Predictions of a model fitted to DFT for known or invented materials (not simulated directly).

[ML-r²SCAN+rVV10] interface between W(110) and Hf-terminated HfB₂(0001) (remark: this method failed a lab check): separation work = 5.4 J/m²
[ML-r²SCAN+rVV10] interface between Ru(0001) and Ca-terminated CaTiO₃(010) (remark: this method failed a lab check): separation work = 1.1 J/m²
[ML-r²SCAN+rVV10] Al(001) on SrVO3(110) (cubic perovskite structure) (remark: this method failed a lab check): separation work = 1.4 J/m²
[ML-r²SCAN+rVV10] interface between Pb(001) and B-terminated Ta₂B(001) (remark: this method failed a lab check): separation work = 1.7 J/m²
[ML-r²SCAN+rVV10] interface between Zn(0001) and B-terminated TaB₂(0001) (remark: this method failed a lab check): separation work = 1.5 J/m²
[ML-r²SCAN+rVV10] interface between Zn(0001) and NbC(110) (remark: this method failed a lab check): separation work = 2.7 J/m²
[ML-r²SCAN+rVV10] interface between RuAl(110) and α-silicon nitride-structured Si₃N₄(101̄0) (remark: this method failed a lab check): separation work = 2.7 J/m²
[ML-r²SCAN+rVV10] interface between Ba(110) and ZrN(001) (remark: this method failed a lab check): separation work = 1.0 J/m²
[ML-r²SCAN+rVV10] interface between CuPd(110) and LiCl(001) (remark: this method failed a lab check): separation work = 0.5 J/m²
[ML-r²SCAN+rVV10] interface between Ti(0001) and BaF₂(111) (remark: this method failed a lab check): separation work = 1.0 J/m²
[ML-r²SCAN+rVV10] interface between Cu₃Au(111) and Al-terminated Ti₂AlC(0001) (remark: this method failed a lab check): separation work = 3.1 J/m²
[ML-r²SCAN+rVV10] Au(111) on Li3PO4(010) (lithiophosphate structure) (remark: this method failed a lab check): separation work = 0.5 J/m²
[ML-r²SCAN+rVV10] interface between Ni(111) and WB(112) (remark: this method failed a lab check): separation work = 4.5 J/m²
[ML-r²SCAN+rVV10] interface between Bi(0001) and YVO₄(100) (remark: this method failed a lab check): separation work = 0.3 J/m²
[ML-r²SCAN+rVV10] interface between K(110) and corundum-structured Al₂O₃(112̄0) (remark: this method failed a lab check): separation work = 0.6 J/m²
[ML-r²SCAN+rVV10] interface between Sn(100) and Li₃PO₄(010) (remark: this method failed a lab check): separation work = 0.3 J/m²
[ML-r²SCAN+rVV10] interface between Cd(0001) and Y₂SiO₅(1̄11) (remark: this method failed a lab check): separation work = 0.7 J/m²
[ML-r²SCAN+rVV10] Rh(111) on BaWO4(001) (scheelite structure) (remark: this method failed a lab check): separation work = 0.8 J/m²
[ML-r²SCAN+rVV10] interface between Rh(111) and ReB₂(112̄0) (remark: this method failed a lab check): separation work = 5.4 J/m²
[ML-r²SCAN+rVV10] interface between Fe(110) and Nb₂C(0001) (remark: this method failed a lab check): separation work = 5.1 J/m²
[ML-r²SCAN+rVV10] Pt3Sn(111) on NbB(010) (CrB structure) (remark: this method failed a lab check): separation work = 4.4 J/m²
[ML-r²SCAN+rVV10] interface between CuPd(110) and N-terminated tungsten carbide-structured TaN(101̄2) (remark: this method failed a lab check): separation work = 2.1 J/m²
[ML-r²SCAN+rVV10] Pt(001) on V-ended VB2(0001) (aluminium diboride structure) (remark: this method failed a lab check): separation work = 6.1 J/m²
[ML-r²SCAN+rVV10] interface between Sb(0001) and YSi(111) (remark: this method failed a lab check): separation work = 0.9 J/m²
[ML-r²SCAN+rVV10] interface between Ag(001) and BaF₂(110) (remark: this method failed a lab check): separation work = 0.4 J/m²
[ML-r²SCAN+rVV10] interface between In(101) and Ru-terminated RuSi(111) (remark: this method failed a lab check): separation work = 2.1 J/m²
[ML-r²SCAN+rVV10] interface between Ni(111) and MgAl₂O₄(001) (remark: this method failed a lab check): separation work = 1.0 J/m²
[ML-r²SCAN+rVV10] interface between Re(0001) and Ta₂C(011̄1) (remark: this method failed a lab check): separation work = 4.7 J/m²
[ML-r²SCAN+rVV10] interface between Ca(111) and SnO2-terminated BaSnO₃(001) (remark: this method failed a lab check): separation work = 3.0 J/m²
[ML-r²SCAN+rVV10] interface between CoAl(110) and HfC(110) (remark: this method failed a lab check): separation work = 4.1 J/m²
[ML-r²SCAN+rVV10] interface between In(101) and Ti-terminated PbTiO₃(100) (remark: this method failed a lab check): separation work = 0.7 J/m²
[ML-r²SCAN+rVV10] K(110) on BaF2(110) (fluorite structure) (remark: this method failed a lab check): separation work = 0.3 J/m²